At the ML-r2SCAN+U level, a neutral vacancy on the O sublattice in triclinic Li6Mn6V4Ge4O29 in P-1, No. 2 (O-rich conditions) shows a formation energy of 2.59 eV.
At the ML-r2SCAN+rVV10 level, Fm-3m Cu(111) on R3m BGaZnO4(11-20) (remark: this method failed a lab check) shows a work of separation of 1.16 J m⁻².
At the ML model of the study of adsorption in HSE06+D4 (starting from r2SCAN's structures) level, the (001) face of monoclinic NbV3SiC3 in Cm, No. 8 shows a N* adsorption energy ΔE_ads (hybrid DFT, HSE06+D4) of -1.24 eV.
According to ML-r2SCAN+rVV10, the monolayer Bi2Te3/Ti(0001) interface has an ideal work of separation (unrelaxed) of 3.75 J m⁻².
At the ML-r2SCAN with HSE06 band edges level, a CuAl2/3C-SiC(100) stack (remark: this method failed a lab check) shows an n-type Schottky barrier of 0.45 eV.
According to ML-HSE06, on the structure from r2SCANh, monoclinic SnNb2O6 in C2/c, No. 15 has an ε∞ (HSE06) of 5.80.
At the ML-r2SCAN+rVV10 with HSE06 band edges level, the monolayer GaSe/Nb(110) interface (remark: this method failed a lab check) shows an n-type Schottky barrier of 1.47 eV.
At the ML-r2SCAN+rVV10 level, amorphous As51Ti17Te22Se10 (remark: a learned potential made the glass) shows a formation energy of -0.23 eV/atom.
At the ML-r2SCAN with HSE06 band edges level, a C-for-O substitution in monoclinic CsPO in P21/c, No. 14 (remark: further charges may be stable) shows an E(+/0) - E_VBM of 0.79 eV.
According to an ML model of the study of a defect (r2SCAN+rVV10, against HSE06's band edges, with one trapped carrier's self-interaction removed), Si on As's site in Be2AsBr in I-42d (remark: further charges may be stable) has a defect formation energy at mid-gap under the most favorable growth conditions of 1.10 eV.
According to ML-r2SCAN with HSE06 band edges, a Nb2Se3/CdSe(0001) stack (remark: this method failed a lab check) has an n-type Schottky barrier of 0.00 eV.
At the ML-DFT (r2SCAN) level, an amorphous SiO2–HfO2 dielectric stack incorporating a layer of La–Pa–O with cation fractions of 75% La and 25% Pa (remark: a learned potential made the glass; this method failed a lab check; the HfO2 is largely crystalline) shows a shift in threshold voltage of -0.466 V.
At the ML-r2SCAN+rVV10 with HSE06 band edges level, a vacancy on the As sublattice in tetragonal KCdAs in P4/nmm, No. 129 (remark: further charges may be stable) shows an E(+/0) - E_VBM of 0.67 eV.
At the ML-DD-r2SCANH with spin-orbit coupling level, hexagonal Ba3SmN3 in P63/m, No. 176 (remark: 4f levels left out) shows a predicted band gap Eg of 1.24 eV.
At the ML model of a learned potential level, non-crystalline Al0.61Si0.25La0.14Ox shows a mass density ρm of 3.33 g cm⁻³.
At the ML-r2SCAN+rVV10 level, hexagonal MgSnSe in P6122, No. 178 shows a plasma frequency of 3.40 eV.
At the ML-r2SCAN+U level, monoclinic Ti3Pa2O8 in C2/m, No. 12 shows a hole effective mass of 4.5 m_0.
At the ML-DFT (r2SCAN) level, amorphous Zr52Si31Hf17 oxide (remark: a learned potential made the glass) shows an εs of 14.8.
According to ML-r2SCAN+rVV10 with HSE06 band edges, the monolayer PbI2/ZrSiTe interface (remark: this method failed a lab check) has an n-type Schottky barrier of 0.71 eV.
According to ML-DFT (r2SCAN), the (11-21) face of hexagonal LaPtIn in P-62m, No. 189 has a r²SCAN ΔE_ads(H) of -0.49 eV.
According to ML-DFT (r2SCAN), orthorhombic Er2Fe2CN3 in Fmmm, No. 69 has an incompressibility of 175 GPa.
At the ML-r2SCAN+rVV10 level, Pm-3m MgAu(111) on R-3m KYS2(0001) (remark: this method failed a lab check) shows a work of separation of 0.34 J m⁻².
At the ML-r2SCAN+U level, the Mg–Na antisite pair in tetragonal Na2MgUF8 in I-4m2, No. 119 (charge: 0) shows a formation energy of a pair of neighbouring anti-site defects of 0.42 eV.
At the ML model of the study of adsorption in HSE06 (starting from r2SCAN+rVV10's structures) level, the (110) face of orthorhombic Sr2Si3Pd7Pt in Pnnm, No. 58 shows an adsorption energy E_ads of O at the HSE06 level of -0.53 eV.